# Properties predicted by machine learning for known or invented materials (not first-principles results)

- RbTbS2(10-14) surface (space group R-3m), from the bulk band edges: ML-r2SCAN+rVV10 (remark: 4f levels left out) ionization potential 4.9 eV
- Zn5C3 (space group R-3m): ML-r2SCAN formation energy 0.1 eV per atom
- BAsH6 (space group Pmn21): ML-HSE06 estimated band gap 6.5 eV
- Pd2AuSe3(20-21) surface (space group P-3m1): an ML model of the study of adsorption in HSE06+D4 (starting from r2SCAN's structures) adsorption energy of F by HSE06+D4 0.6 eV
- amorphous Si85Y12Ti3 oxynitride with 38% N: ML-r2SCAN (remark: a learned potential made the glass) estimated gap with tail states 2.6 eV
- ScH2 on AlP(001): ML-r2SCAN with HSE06 band edges (remark: this method failed a lab check) electron barrier 0.4 eV
- melt-quenched amorphous Hf0.71Al0.17Y0.12O1.855: ML-r2SCAN with HSE06's shift (remark: a learned potential made the glass; this method failed a lab check) estimated Tauc gap 5.6 eV
- monolayer SnS on CuZn(110): ML-r2SCAN+rVV10 unrelaxed work of separation 0.8 J/m²
- LaMnAsO6(11-22) surface (space group P312): ML-r2SCAN+rVV10 ionization potential 6.2 eV
- I-42d CuInSe2(101) on Pmc21 AlInN2(100) [wurtzite (11-20)]: ML-r2SCAN+rVV10 with HSE06 band edges valence offset (film less substrate) 1.1 eV
- junction between magnesium sulfide and GaAsP (P fraction 0.6875), pseudomorphic on GaAs(001): ML-HSE06 + spin-orbit coupling (remark: this method failed a lab check) hole barrier from the first layer into the second -2.3 eV
- Pd7SnP2(001) surface (space group I4/mmm): ML-r2SCAN work function 5.0 eV
- EuYCuGe2 (space group I4/mmm): ML-r2SCAN plasma frequency 2.5 eV
- YO2 (space group I4/mmm): ML-r2SCAN (remark: without LO-TO splitting) highest zone-center phonon frequency 869 cm⁻¹
- MgBe6HgTe8 (space group P1): ML-r2SCAN and r2SCAN+rVV10 electronic permittivity 7.2
- GeCl2 (space group P-3m1), (0001) surface: ML-r2SCAN+rVV10 ionization potential 6.7 eV